Surrogate-model predictions

Calculations on Cu migration by the vacancy mechanism in Y2O3 (Ia-3) (bixbyite, on Y's site, paired with a vacancy of Y, charge -5) with surrogate r2SCAN meta-GGA yield a migration barrier of 1.95 eV.

Calculations on Zn on Ga's site next to Zr on Ga's site in zinc-blende GaAs (F-43m) with surrogate HSE06 hybrid DFT yield a pair binding energy ((Zn_Ga–Zr_Ga) (q = 0) from Zn_Ga (q = -1) + Zr_Ga (q = +1), energy cost of separating the pair) of 0.32 eV.

With estimated HSE06 hybrid DFT, we obtain for Fe_Cu–F_O in Cu2O (No. 224) a pair binding energy ((F_O–Fe_Cu) (q = +2) from F_O (q = +1) + Fe_Cu (q = +1), energy cost of separating the pair) of -0.66 eV.

Calculations on Na_Hf–N_O in monoclinic HfO2 (No. 14) with estimated HSE06 hybrid DFT yield a pair binding energy ((N_O–Na_Hf) (q = -2) from N_O (q = +1) + Na_Hf (q = -3), energy cost of separating the pair) of 1.41 eV.

With ML-predicted HSE06 hybrid DFT, we obtain for As on N's site next to Si on Al's site in wurtzite AlN (P63mc) (remark: shallow levels aren't counted) a (+/-) defect level below the bottom of the conduction band of 0.53 eV.

With surrogate HSE06 hybrid DFT, we obtain for Sr_In–P_In in zinc-blende InP (No. 216) (remark: shallow levels aren't counted) a (0/-) defect level below the bottom of the conduction band of 0.03 eV.

With ML-estimated r2SCAN meta-GGA, we obtain for diffusion of the Re_Si-v_Si complex in 4H-SiC (No. 186) (q=0) a migration barrier of 4.41 eV.

With ML-HSE06 hybrid DFT, we obtain for Na on Sr's site next to Se on O's site in tetragonal SrTiO3 (I4/mcm) a pair binding energy ((Na_Sr–Se_O) (q = -1) from Na_Sr (q = -1) + Se_O (q = 0), energy cost of separating the pair) of 0.12 eV.

With estimated HSE06 hybrid DFT, we obtain for K_i–Ti_La in hexagonal La2O3 (No. 164) a pair binding energy ((Ti_La–K_i) (q = -1) from Ti_La (q = -1) + K_i (q = 0), energy cost of separating the pair) of 0.52 eV.

Calculations on diffusion of the Ru_Nb-v_Nb complex in bcc Nb (No. 229) with ML-estimated r2SCAN meta-GGA yield a migration barrier of 1.57 eV.

With ML-HSE06 hybrid DFT, we obtain for Cr_i–Ca_Ga in wurtzite GaN (remark: shallow levels aren't counted) a (2+/+) defect level above the top of the valence band of 1.17 eV.

With surrogate HSE06 hybrid DFT, we obtain for a boron-on-nitrogen antisite complexed with a zinc-for-boron substitution in cubic boron nitride (remark: shallow levels aren't counted) a (3+/2+) defect level above the top of the valence band of 0.27 eV.

Calculations on Y_Zn–Ge_Zn in zinc-blende ZnTe with surrogate HSE06 hybrid DFT yield a pair binding energy (neutral defects, energy cost of separating the pair) of 0.24 eV.

With ML-estimated HSE06 hybrid DFT, we obtain for C_i–Fe_Ga in β-Ga2O3 (remark: shallow levels aren't counted) a (0/-) defect level above the top of the valence band of 3.77 eV.

With estimated r2SCAN meta-GGA, we obtain for Cr_i diffusion in tetragonal ZrO2 (No. 137) (q=+1) a migration barrier of 2.19 eV.

Calculations on Ni_i–La_Zr in zircon (ZrSiO4) with ML-predicted HSE06 hybrid DFT (remark: shallow levels aren't counted) yield a (0/-) defect level above the top of the valence band of 3.96 eV.

With estimated r2SCAN meta-GGA, we obtain for diffusion of the C_O-v_O complex in bixbyite Sc2O3 (No. 206) (q=+2) a migration barrier of 1.86 eV.

Calculations on Si_In–Al_In in ZnGaInO4 (No. 10) (alloy with ordered site occupancy) with ML-estimated HSE06 hybrid DFT yield a pair binding energy ((Al_In–Si_In) (q = +1) from Al_In (q = 0) + Si_In (q = +1), energy cost of separating the pair) of 0.1 eV.

Calculations on diffusion of the Ta_Au-v_Au complex in fcc Au (No. 225) with ML-estimated r2SCAN meta-GGA yield a migration barrier of 1.12 eV.

With ML-predicted HSE06 hybrid DFT, we obtain for Re_Si–K_Si in zircon-type HfSiO4 a pair binding energy ((K_Si–Re_Si) (q = -3) from K_Si (q = -3) + Re_Si (q = 0), energy cost of separating the pair) of 0.26 eV.

With ML-estimated HSE06 hybrid DFT, we obtain for Cu_i–N_O in α-quartz SiO2 (No. 154) a pair binding energy ((N_O–Cu_i) (q = +2) from N_O (q = 0) + Cu_i (q = +2), energy cost of separating the pair) of 0.68 eV.

With estimated HSE06 hybrid DFT, we obtain for P_Sn–Ga_Sn in romarchite (SnO) a pair binding energy ((Ga_Sn–P_Sn) (q = +1) from Ga_Sn (q = 0) + P_Sn (q = +1), energy cost of separating the pair) of 0.24 eV.

Calculations on In_Hf–C_O in ordered Hf0.5Zr0.5O2 (No. 7) (alloy with ordered site occupancy) with surrogate HSE06 hybrid DFT (remark: shallow levels aren't counted) yield a (-/3-) defect level above the top of the valence band of 3.32 eV.

Calculations on Sr_Zn–Ga_Zn in zinc-blende ZnS with ML-predicted HSE06 hybrid DFT (remark: shallow levels aren't counted) yield a (+/-) defect level above the top of the valence band of 3.08 eV.

With estimated HSE06 hybrid DFT, we obtain for Sr_La–F_O in rhombohedral AlLaO3 (No. 167) a pair binding energy ((F_O–Sr_La) (q = +1) from F_O (q = +1) + Sr_La (q = 0), energy cost of separating the pair) of 0.12 eV.

Calculations on Ca on Al's site next to Fe on Al's site in α-Al2O3 (R-3c) with ML-predicted HSE06 hybrid DFT yield a pair binding energy ((Ca_Al–Fe_Al) (q = -1) from Ca_Al (q = -1) + Fe_Al (q = 0), energy cost of separating the pair) of 0.24 eV.

Calculations on Nb_Ge–Ge_O in alpha-quartz GeO2 (No. 152) with ML-estimated HSE06 hybrid DFT yield a pair binding energy (Fermi energy at mid-gap, energy cost of separating the pair) of 0.72 eV.

With estimated HSE06 hybrid DFT, we obtain for Li_i–C_F in alpha-CaF2 a pair binding energy ((C_F–Li_i) (q = +1) from C_F (q = 0) + Li_i (q = +1), energy cost of separating the pair) of 0.65 eV.

Calculations on Mn_i–Li_i in diamond cubic Si (No. 227) with surrogate HSE06 hybrid DFT yield a pair binding energy ((Li_i–Mn_i) (q = +2) from Li_i (q = +1) + Mn_i (q = +1), energy cost of separating the pair) of -0.04 eV.

Calculations on Sn_Ga–Re_Ga in 3C-GaP with ML-predicted HSE06 hybrid DFT yield a pair binding energy (neutral defects, energy cost of separating the pair) of 0.77 eV.

With ML-r2SCAN meta-GGA, we obtain for N_i diffusion in zinc-blende CdTe (No. 216) (q=-1) a migration barrier of 0.93 eV.

Calculations on Ni_i–K_i in rutile SnO2 (No. 136) with ML-estimated HSE06 hybrid DFT yield a pair binding energy ((K_i–Ni_i) (q = +1) from K_i (q = +1) + Ni_i (q = 0), energy cost of separating the pair) of 0.14 eV.